Q: What does ML-r²SCAN with HSE06 band edges give for chromium at the gallium position in Sr3GaN3 (P6_3/m) (remark: further charges may be stable)?
A: The acceptor ionization energy (0/-1) is 1.78 eV.

Task: estimate the ML-r²SCAN+rVV10 with HSE06 band edges result for a hexagonal YCu5(10-10)/rhombohedral antimony telluride (0001) Schottky contact (remark: this method failed a lab check).
Answer: φBn -0.16 eV

Q: What does ML-r²SCAN give for crystalline IrAl in contact with amorphous zirconia, interfacial oxygen 7 nm⁻² (remark: a learned potential made the glass; this method failed a lab check)?
A: The effective work function is 4.40 eV.

Q: What does ML-r²SCAN+rVV10 give for Ga3AsS3 (R3m) (temperature: 300)?
A: The Tr(κL)/3 of the isotopically pure material at 300 K (BTE, r2SCAN functional) is 14.0 W/(m K).

Q: What does ML-r²SCAN give for ZnAlSiF6 (P312)?
A: The hole mass is 3.7 mₑ.

Q: What does ML-r²SCAN give for Rb3RuH7 (Fmm2) (300 K)?
A: The κ_lat without phonon-isotope scattering is 1.66 W/(m K).

Task: estimate the ML-r²SCAN result for a neutral missing aluminum atom in Ti3VAl2N2 (P3m1) (Al-rich chemical potentials).
Answer: E_form 2.93 eV

Task: estimate the ML-r²SCAN result for a neutral missing silver atom in Ag2Cu(IO3)4 (P-1) (Ag-rich chemical potentials).
Answer: E_form 1.26 eV

Q: What does ML-r²SCAN give for Rh in dilute solid solution in alpha-Cr?
A: The solution energy relative to the elemental solute is 0.19 eV.

Task: estimate the ML-r²SCAN+rVV10 result for molybdenum ditelluride monolayer contacted by AuIn2(111).
Answer: ideal work of separation (unrelaxed) 0.46 J/m^2

Q: What does ML-r²SCAN give for ScMg6Ir (P4/mmm)?
A: The G is 29.7 GPa.

Task: estimate the ML-r²SCAN+rVV10 result for the gallium oxide (11−20) (corundum structure)/tungsten(110) interface (remark: this method failed a lab check).
Answer: reversible work per unit area to separate the interface into two free surfaces 2.73 J/m^2

Task: estimate the ML-r²SCAN result for SiPN3 (R3).
Answer: hole mass 1.63 mₑ

Q: What does ML-LDA give for a neutral missing nitrogen atom in Y2Hf6AlN9 (P3m1) (N-rich chemical potentials)?
A: The E_form is 3.42 eV.

Q: What does ML-r²SCAN give for Cs2Hf5Zr3O12 (P-1)?
A: The E_f is -3.04 eV/atom.

Q: What does ML-r²SCAN give for crystalline V3Zr on amorphous Al2O3 with 2 O/nm² between them (remark: a learned potential made the glass; this method failed a lab check)?
A: The effective work function is 3.55 eV.